A machine-learned model estimated all of the following values to approximate the stated functional; they are not calculations or measurements. Some random noise has been added.

The table lists the surrogate r2SCAN solute segregation energy (energy with the dopant at its preferred interface site less that with it in the semiconductor) for substitutional Zn at the interface of amorphous Y2Zr2O7 on Si3Ge(001) (remark: an idealized interface; a learned potential made the glass) as -0.7 eV.
The table lists the surrogate r2SCAN dopant segregation energy (positive if the dopant prefers the semiconductor interior to every interface site) for Si at a site normally held by Ge at the plane of contact between La and Ge(111) (remark: an idealized interface) as 0.02 eV.
For a system consisting of the Cu_i defect at the SiGe(110) face beneath a layer of NiSi (remark: an idealized interface), the surrogate r2SCAN segregation energy (energy change on moving the dopant from inside the semiconductor to its most stable interface site) is -1.9 eV.
Evaluating the interface segregation energy (referenced to the dopant inside the semiconductor, negative if the best interface site attracts it) for a single B atom replacing Ge in the interfacial region of YGe/Ge(001) (remark: an idealized interface) with surrogate r2SCAN gives -1.0 eV.
The segregation energy per dopant atom for one Mn atom in an interstitial position at the interface of Si(110) with an overlayer of LaIr2 (relaxed from COD 2310884) (remark: an idealized interface), according to surrogate r2SCAN, is -2.35 eV.
Surrogate r2SCAN predicts the segregation energy (best interface site versus semiconductor bulk, negative values favour pile-up) for the C interstitial at the interface of Mo (bcc) on Si(111) (remark: an idealized interface) to be -2.8 eV.
Estimated segregation energy (dopant energy at the best interface site minus that inside the semiconductor) for the Mg/Ge(001) interface with an extra Nb atom between lattice sites (remark: an idealized interface) (surrogate r2SCAN): about -1.8 eV.
Going by surrogate r2SCAN, the minimum segregation energy (interface minus semiconductor interior, at the most favourable site) for a single Hf interstitial at the junction of Zr3In and Si(001) (remark: an idealized interface) should be -3.1 eV.
Method: surrogate r2SCAN; property: dopant segregation energy (positive if the dopant prefers the semiconductor interior to every interface site); structure: NiSi2 on Ge(111) with the Mg_Ge substitutional defect at the interface (remark: an idealized interface); value: -1.59 eV.
